## Nb2MgF11 (Ibam, #72)
ML-r2SCAN results
enthalpy of formation: -3.41 eV per atom